Estimates, from a fitted model

For each compound: ML-estimated bandgap [electron-volts]; ML-estimated highest Γ-point phonon frequency [cm⁻¹]; ML-estimated volume per atom [Å³]
Rb2Ge3Te8Hg | 1.12, 261, 35.3
CoBi2Se2Br4 | 1.41, 241, 28.7
TaTlO3 | 2.57, 581, 14.30
Na5ZrAs3 | 1.18, 273, 24.4
O4Sr2Zr | 5.24, 657, 15.08
Si0.87Sn0.13 | 0.86, 504, 21.5
Cd0.99Bi0.01O | 2.47, 309, 13.03
Mg(YS2)2 | 3.31, 350, 24.2
Mn3H16C3Se4N2O14 | 3.40, 3300, 10.67
KNa2As | 1.02, 165, 26.2
Mg2SnSe4 | 1.77, 301, 25.0
CuGeSeF | 1.81, 353, 17.58
Sr3B3N5 | 3.54, 1851, 15.27
Sr0.1Eu0.9PS3 | 2.40, 541, 23.5
Sm2ZnGa2Se4S3 | 2.47, 368, 23.9
SiSnO3 | 3.39, 908, 14.83
HoWClO3 | 1.60, 771, 15.72
Ba1.8Ca0.2LuNbO6 | 3.81, 818, 14.57
Ba2Ca3CdTe4O15 | 3.69, 772, 15.77
C0.92N0.08 | 2.10, 1818, 8.90
SnS2Au2 | 1.22, 329, 21.2
Sc7PO12 | 5.41, 855, 11.65
ErGa3S6 | 2.82, 404, 21.5
Hg9Ge3SbSe6Cl23 | 3.05, 390, 28.0
Eu3Ga2P5 | 0.80, 336, 23.5
Na2Eu2Ti3O10 | 2.92, 781, 11.96
Zn0.16Mn0.84Ga2Se4 | 2.52, 263, 24.7
AlSe8V4 (R3m, No. 160) | 0.21, 388, 19.68
Sr(ZnO)2 | 2.55, 519, 14.47
BaMgZn3S5 | 3.44, 409, 21.9
K2CdCl4 | 5.09, 248, 28.9
In0.02Ga0.98AgSe2 | 1.74, 254, 24.4